Machine-learning estimates, not calculations

orthorhombic AlInN2 (100) [wurtzite (11-20)] on a tetragonal Si3Ge (110) [diamond structure (100)] substrate by ML-estimated r²SCAN+rVV10 => work of separation 2.32 J/m²
L10 MnPt (101) on a cubic V3Si (100) substrate by ML-estimated r²SCAN+rVV10 => work of separation 4 J/m²
orthorhombic ScGe2 (021) on a cubic CuI (110) substrate by ML-estimated r²SCAN+rVV10 (remark: this method failed a lab check: work of separation) => work of separation 0.79 J/m²
tetragonal Hf3Si2 (100) on a tetragonal Ga2AsP (100) [zincblende (110)] substrate by ML-estimated r²SCAN+rVV10 (remark: this method failed a lab check: work of separation) => work of separation 2.44 J/m²
I4/mcm Ta2Ni(110) on Fm-3m Ag(111) by ML-estimated r²SCAN+rVV10 => work of separation 3.38 J/m²
fcc Co (110) on a hexagonal MgB2 (10-11) substrate by ML-estimated r²SCAN+rVV10 => work of separation 3.24 J/m²
Pb (111) on a LiTaO3 (11−20) substrate by ML-estimated r²SCAN+rVV10 (remark: this method failed a lab check: a work of adhesion's change between two substrates) => work of separation 0.43 J/m²
Fm-3m Cu(111) on Cmcm NbB(001) by ML-estimated r²SCAN+rVV10 => work of separation 3.56 J/m²
orthorhombic Cu3Sn (001) on a trigonal Sb2Te (0001) substrate by ML-estimated r²SCAN+rVV10 => work of separation 0.68 J/m²
C2/m TaSb2(001) on Im-3m V(111) by ML-estimated r²SCAN+rVV10 => work of separation 3.89 J/m²
NiAl (110) on a layered boron nitride-structured BN (0001) substrate by ML-estimated r²SCAN+rVV10 (remark: this method failed its lab check) => work of separation 0.32 J/m²
orthorhombic YGe (001) on a cubic CoAl (110) substrate by ML-estimated r²SCAN+rVV10 => work of separation 2.59 J/m²